Q: What does ML-r2SCAN with hybrid band edges give for 4H-SiC covered by a-Nb0.9Lu0.1O1.75N0.44 (remark: a learned potential made the glass; this method failed a lab check)?
A: The conduction-band edge of the insulator above that of the semiconductor is -0.65 eV.

Q: What does ML-DFT-r2SCAN give for amorphous SiO2/HfO2 with an oxide layer of 50% Eu and 50% P (remark: a learned potential made the glass; this method failed a lab check; the HfO2 is largely crystalline)?
A: The threshold voltage shift ΔV_th is -0.412 V.

Q: What does ML-DFT-r2SCAN give for Ag2GaAlS4 (I-4)?
A: The CBM effective mass is 0.228 m_0.

Task: estimate the ML-r2SCAN+U result for LiMn5Ni5O20 (C2/c, no. 15).
Answer: predicted band gap 0.53 eV

Task: estimate the ML-r2SCAN+D3 result for Si9Sb17Se74 glass (at.%) (remark: a learned potential made the glass).
Answer: predicted band gap excluding tail states 1.35 eV

Task: estimate the ML-DFT-HSE06 result for La_Ba in Ba2SrWO6 (C2/m, no. 12) (remark: further charges may be stable).
Answer: ε(+1/0) − E_v 3.87 eV

Task: estimate the ML-r2SCAN+U result for K3NO3(21-31) (R-3c, no. 167).
Answer: surface energy 0.29 J/m^2

Q: What does ML-r2SCAN+rVV10 give for K3Zn2Bi9S18 (P-1, no. 2)?
A: The shear modulus G is 17.4 GPa.